Estimates, from a fitted model

# ML-estimated band gap energy [eV]; ML-estimated formation enthalpy [eV atom⁻¹]; ML-estimated high-frequency dielectric constant
Ge0.96In0.04Te 0.70 -0.20 39.7
In₂MgTe₃Se₁₃ 1.41 -0.30 10.0
FeBS₃ 1.65 -0.57 7.0
Ba₀.₉Hg₀.₁Se 2.83 -2.13 5.2
SnCuPrS₃ 1.56 -1.22 8.9
Ni0.01PPd0.99S 1.32 -0.50 11.4
AgYGeS4 2.61 -1.10 6.2
CoGdFe₂Ag₂O₇ 1.62 -1.70 5.8
CrO₆TeY 2.87 -2.39 3.95
Fe3CrS6 0.52 -0.65 12.2
Mg₀.₀₄Sr₀.₉₆ZrN₂ 1.67 -1.59 8.2
LaSbTeBr₄ 1.98 -1.36 5.9
WNiCu₂O₆ 2.10 -1.47 5.01
Ca3W7Se19 0.92 -0.75 10.7
NbAgS₂O₇ 3.01 -1.63 3.93
CeCu₀.₁Ag₀.₃S₂ 1.78 -1.92 7.3
Sm0.03Nd0.97TaO4 4.69 -3.53 4.51
Cu₃Sc₃Ce₃Te₆S₄ 0.83 -1.49 10.8
RhAsS 1.32 -0.73 15.5
Ta₀.₀₃Sn₀.₉₇O₂ 3.92 -2.03 3.99
Mn0.3Zn0.7Ga2Se4 2.41 -0.81 6.5
SmH₂BrO₅ 4.74 -1.39 3.19
ZnH₂Cu₂O₄ 2.45 -1.11 3.79
SnIn₃O₆ 2.81 -1.87 4.16
GaAgMg₂Se₄ 2.45 -0.98 5.2
Rb2Co2O4 1.40 -1.47 3.88
KGeAsO₅ 4.56 -1.89 2.92
Fe₃MnCsCl₉ 3.59 -1.43 3.13
LiN₂H₅O₆ 4.23 -0.81 2.33
V₉K₂S₁₁ 0.41 -1.20 8.9
Ba9Hf3Ge2S19 (C2/c) 2.44 -1.98 5.3
InH₃Ge₂O₅ (I4̄2d, no. 122) 3.90 -1.32 3.31